Surrogate-model predictions

rock-salt MgO, Cd_Mg substitution beside Al substituting for Mg; ML-predicted HSE06 (remark: shallow levels aren't counted); E(0/-1) − E_VBM 6.47 eV
rhombohedral LaAlO3, Cd on the Al sublattice as a nearest neighbour of a vacancy left by a missing O atom; ML-HSE06 (remark: shallow levels aren't counted); 0/-1 ionization level above the VBM 3.66 eV
α-Al2O3 (space group R-3c), Si on O's site next to interstitial vanadium (V, which isn't a vacancy); surrogate HSE (remark: shallow levels aren't counted); charge-state transition level (6+/5+) referenced to the VBM 1.45 eV
wurtzite AlN, interstitial S atoms, q = +2; ML-r2SCAN; hopping barrier for long-range diffusion 1.66 eV
4H-SiC (space group P63mc), substitutional W on the C site with one Ga atom in place of a host Si atom as its nearest neighbour; ML-HSE06 (remark: shallow levels aren't counted); +1/0 ionization level above the VBM 2.34 eV
InGaZnO4 (space group P2/m), empty In lattice site as a nearest neighbour of Sc at a site normally held by In, an ordered alloy; estimated HSE06 (remark: shallow levels aren't counted); +1/0 ionization level above the VBM 0.64 eV
diamond cubic Si (space group Fd-3m), interstitial Mn adjacent to Pd on the Si sublattice; ML-HSE06 (remark: shallow levels aren't counted); +1/0 level, VBM-referenced 0.69 eV
monoclinic HfO2 (space group P21/c), interstitial Cu next to interstitial N; ML-predicted HSE06; binding energy in the neutral charge state 3.28 eV
monoclinic ZrO2, As substituting for O as a nearest neighbour of one Y atom in place of a host Zr atom; ML-estimated HSE06; energy released by the reaction As_O(+7) + Y_Zr(-1) → As_O–Y_Zr(+6) 1.68 eV
Cu2O (space group Pn-3m), Fe_Cu substitutional defect in the first coordination shell of a single Lu atom replacing Cu; ML-estimated HSE06; binding energy (positive if they attract) (Fe_Cu(0) + Lu_Cu(+2) → Fe_Cu–Lu_Cu(+2)) 0.23 eV
wurtzite GaN, Si_Ga substitutional defect directly beside the Ga monovacancy; ML-predicted HSE06 (remark: shallow levels aren't counted); (+1/0) level measured from the valence band maximum 0.96 eV
bulk 2H-WS2, niobium in place of one tungsten atom beside boron replacing a tungsten atom; ML-predicted HSE06 (remark: shallow levels aren't counted); transition level for -1/-2 relative to the VBM 0.73 eV
β-Si3N4 (space group P63/m), C on Si's site next to Ga on Si's site; ML-estimated HSE06 (remark: shallow levels aren't counted); position of the +1/0 level above the VBM 0.12 eV
GaAs, -1 state of Br_As–V_As pair, zinc-blende; ML-r2SCAN; migration energy 2.8 eV
GaP, N on the P site paired with a P vacancy, q = +3, zinc-blende; ML-estimated r2SCAN; migration enthalpy 2.2 eV
α-quartz SiO2 (space group P3221), nearest-neighbour pair of a vacancy on the O sublattice and Cu on the Si sublattice; surrogate HSE06 (remark: shallow levels aren't counted); transition level above valence band (+1/-1) 2.45 eV
bixbyite Sc2O3, one Mn atom in an interstitial position immediately neighbouring substitutional Sn on the Sc site; ML-estimated HSE06 (remark: shallow levels aren't counted); +4/+3 level, VBM-referenced 1.55 eV
rutile GeO2 (space group P42/mnm), substitutional arsenic on the oxygen sublattice next to a Mn_i interstitial; ML-estimated HSE06 (remark: shallow levels aren't counted); transition level above valence band (+6/+4) 0.31 eV
rutile SnO2, one As atom in place of a host Sn atom directly beside the H_i defect; ML-HSE06 (remark: shallow levels aren't counted); transition level for +2/0 relative to the VBM 2.1 eV
bcc W, La_W bound to a nearest-neighbour W vacancy; ML-r2SCAN; hopping barrier for long-range diffusion 2.26 eV
germanium, W substituting Ge and migrating via a Ge vacancy with charge 0; ML-predicted HSE06; migration enthalpy 1.87 eV
ZrSiO4 (space group I41/amd), Ga on Zr's site next to Ge on Zr's site; ML-estimated HSE06 (remark: shallow levels aren't counted); ε(+1/0) − E_V 0.38 eV
SiGe (space group F-43m), La in interstitial configuration carrying total charge +3, ordered zinc-blende; ML-predicted r2SCAN; energy barrier for diffusion (excluding formation) 1.46 eV
2H-MoS2, complex of niobium substituting for molybdenum and silicon in place of one sulfur atom; ML-estimated HSE06; reaction energy gain for Nb_Mo(-1) + Si_S(-1) → Nb_Mo–Si_S(-2) -0.66 eV
ZnS (space group F-43m), Ni atom at an interstitial site [+2], zinc-blende; ML-estimated r2SCAN; migration barrier 0.71 eV
BAs (space group F-43m), Ta migration by the interstitial mechanism, zinc-blende, charge +4; ML-predicted r2SCAN; energy barrier for diffusion (excluding formation) 2.69 eV
tetragonal SrTiO3, Y_Ti-Cu_i complex; ML-predicted HSE06; association energy for Y_Ti(-1) + Cu_i(+1) → Y_Ti–Cu_i(0) -0.04 eV
litharge-type SnO, nearest-neighbour configuration of K on the Sn sublattice and the W-on-Sn substitution; surrogate HSE06; binding energy (positive if they attract) (K_Sn(-1) + W_Sn(+2) → K_Sn–W_Sn(+1)) 0.56 eV
β-Ga2O3, first-neighbour pair formed by N on the O sublattice and Mo substituting for Ga; surrogate HSE06; binding energy (positive if they attract) (between neutral defects) 1.5 eV
cubic diamond (C), Te substituting for C immediately neighbouring the C interstitial; ML-predicted HSE06; binding energy, neutral complex from neutral partners 5.04 eV
rutile TiO2, W in interstitial configuration [+2]; ML-predicted r2SCAN; long-range migration barrier 1.86 eV
Y2O3, S_O–V_O pair in charge state +2, bixbyite; surrogate r2SCAN; activation energy for migration 1.87 eV